Sr2SbCl (R-3m) by ML-HSEsol (remark: without LO-TO splitting) → top zone-centre optical mode 176 cm-1
Ca3In2O9Tm2 (R32) by ML-r2SCAN meta-GGA (remark: without LO-TO splitting) → top zone-centre optical mode 640 cm-1
S2SnSr (Pm) by ML-r2SCAN+rVV10 (remark: without LO-TO splitting) → top zone-centre optical mode 274 cm-1
As4Cd3Ga4S4Zn (P-1) by ML-r2SCAN+rVV10 (remark: without LO-TO splitting) → top zone-centre optical mode 334 cm-1
Ni9SbTi2 (P4/mmm) by ML-r2SCAN meta-GGA (remark: without LO-TO splitting) → top zone-centre optical mode 313 cm-1
CdCu2SSiTe3 (Cm) by ML-r2SCAN meta-GGA (remark: without LO-TO splitting) → top zone-centre optical mode 436 cm-1
ScMg4N5 (P21/m) by ML-r2SCAN meta-GGA (remark: without LO-TO splitting) → top zone-centre optical mode 1186 cm-1
Co3Fe9Ga3Mn8P9 (P4/nmm) by ML-r2SCAN meta-GGA (remark: without LO-TO splitting) → top zone-centre optical mode 436 cm-1
Ag8Bi4K3RbSe16 (P1) by ML-r2SCAN meta-GGA (remark: without LO-TO splitting) → top zone-centre optical mode 223 cm-1
CuKNpS3 (Amm2) by ML-r2SCAN meta-GGA (remark: without LO-TO splitting) → top zone-centre optical mode 316 cm-1
La2CoF8 (C2/m) by ML-r2SCAN+U (remark: without LO-TO splitting) → top zone-centre optical mode 505 cm-1
LaO8Ta2Tb (Cc) by ML-HSEsol (remark: without LO-TO splitting) → top zone-centre optical mode 862 cm-1
MgCl2·10H2O (C2/m) by ML-r2SCAN meta-GGA (remark: without LO-TO splitting) → top zone-centre optical mode 3775 cm-1
Au3Hf4Mo2Zr6 (Cmce) by ML-r2SCAN meta-GGA (remark: without LO-TO splitting) → top zone-centre optical mode 245 cm-1
CuS4ZnZr (Imma) by ML-r2SCAN meta-GGA (remark: without LO-TO splitting) → top zone-centre optical mode 369 cm-1
Cd2Na3O6Os (C2/m) by ML-r2SCAN meta-GGA (remark: without LO-TO splitting) → top zone-centre optical mode 638 cm-1
ordered Cd0.8Zn0.2Te (I-4) by ML-r2SCAN+rVV10 (remark: without LO-TO splitting) → top zone-centre optical mode 171 cm-1
La3Zn2SiW4N3O12 (C2/c) by ML-r2SCAN meta-GGA (remark: without LO-TO splitting) → top zone-centre optical mode 946 cm-1
CoGeIrPd (Fmm2) by ML-r2SCAN meta-GGA (remark: without LO-TO splitting) → top zone-centre optical mode 258 cm-1
BrCl3K2Pd (Amm2) by ML-r2SCAN+rVV10 (remark: without LO-TO splitting) → top zone-centre optical mode 325 cm-1
CuNaS2 (P-4m2) by ML-r2SCAN meta-GGA (remark: without LO-TO splitting) → top zone-centre optical mode 366 cm-1
AgBr6Mo2O2 (P3) by ML-r2SCAN+U+rVV10 (remark: without LO-TO splitting) → top zone-centre optical mode 735 cm-1
H3O2 (C2/c) by ML-r2SCAN+rVV10 (remark: without LO-TO splitting) → top zone-centre optical mode 3462 cm-1
Ba2CaCl2O2 (C2/m) by ML-HSEsol (remark: without LO-TO splitting) → top zone-centre optical mode 497 cm-1